Values estimated by a neural network for possibly hypothetical materials (not simulated directly):

Ru40WSi39 (space group I4/m) was studied in ML-r2SCAN, where its formation energy equals -0.59 eV atom⁻¹.